Crystal  Space group  Method  Imaginary dielectric function ε$_2$(633 nm)
tetragonal Ti$_2$Al$_9$Pt  P4/mmm  ML-r2SCAN  26.0